A fitted model's guesses for materials that may not exist:

With ML-r²SCAN+D4, we obtain for PN (phosphorus mononitride) (F-43m) a shear modulus of 53 GPa.

With ML-DFT (r2SCAN), we obtain for InC3O4N (Pbca) a shear modulus of 12.7 GPa.

With ML-r²SCAN+rVV10, we obtain for C11H14Cl2O (P2_1) a shear modulus of 5.1 GPa.

Calculations on C14H20CaO2 (Fdd2) with ML-DFT (r2SCAN) yield a shear modulus of 5.9 GPa.

Calculations on KCo2In9 (P6/mmm) with ML-DFT (r2SCAN) yield a shear modulus of 32.2 GPa.

With ML-DFT (r2SCAN), we obtain for Ca2Cr3Ag3O12 (Immm) a shear modulus of 25.9 GPa.

With ML-DFT (r2SCAN), we obtain for Ba2FeRuO8 (P1) a shear modulus of 23.1 GPa.

Calculations on MgIrGe2 (Cmcm) with ML-DFT (r2SCAN) yield a shear modulus of 53 GPa.